Estimated by a model fitted to DFT

At the ML-predicted r2SCAN+rVV10 level, BaZnOS(110) (Cmcm) on top of NaLuS2(0001) (R-3m) shows an ideal work of separation (W_sep) of 1.11 J/m2.
According to ML-predicted r2SCAN+rVV10, CaMg2Sb2(0001) (P-3m1) on top of MnPS3(001) (C2/m) has an ideal work of separation (W_sep) of 0.4 J/m2.
At the ML-predicted r2SCAN+rVV10 level, Fm-3m YSb(100) on P6/mmm NbAu2(11-20) shows an ideal work of separation (W_sep) of 2.09 J/m2.
At the ML-predicted r2SCAN+rVV10 level, PdCoO2(01-15) (R-3m) on top of TaVO5(101) (Pnma) (remark: this method failed a lab check: work of separation) shows an ideal work of separation (W_sep) of 1.37 J/m2.
According to ML-predicted r2SCAN+rVV10, Im-3m Ta(111) on P63/mmc PtSn(10-10) has an ideal work of separation (W_sep) of 3.37 J/m2.
According to ML-predicted r2SCAN+rVV10, Ru(0001) (P63/mmc) on top of La2O3(01-11) (P-3m1) (remark: this method failed a lab check: work of separation) has an ideal work of separation (W_sep) of 1.43 J/m2.
According to ML-predicted r2SCAN+rVV10, PdTe2(0001) (P-3m1) on top of MoSe2(0001) (P63/mmc) (remark: this method failed a lab check: work of separation) has an ideal work of separation (W_sep) of 0.33 J/m2.
At the ML-predicted r2SCAN+rVV10 level, GaS(0001) (P63/mmc) on top of LuVO4(100) (I41/amd) shows an ideal work of separation (W_sep) of 0.33 J/m2.